ML-r2SCAN meta-GGA gives ZnLuAlO4 (space group R3m) a high-frequency dielectric constant of 3.65.
ML-HSE06 hybrid DFT gives Cs2ThSnTe4 (space group P2/m) a high-frequency dielectric constant of 7.09.
ML-HSE06 hybrid DFT predicts that In3VF6 (space group Pnnm) has a high-frequency dielectric constant of 4.47.
ML-r2SCAN meta-GGA gives AlSi4C4N (space group Cmc2_1) a high-frequency dielectric constant of 6.18.
ML-r2SCAN meta-GGA gives CaPbTi2O6 (space group Amm2) a r2SCAN high-frequency relative permittivity of 5.30.
ML-r2SCAN meta-GGA predicts that C14H12Br2O6Zn (space group C2/c) has a r2SCAN high-frequency relative permittivity of 2.98.
ML-HSE06 hybrid DFT gives ScCuS2 (space group C2/m) a high-frequency dielectric constant of 7.57.
ML-HSE06, on the structure from r2SCAN+U predicts that CaCo3Sn4O12 (space group Im-3) has a high-frequency dielectric constant of 4.19.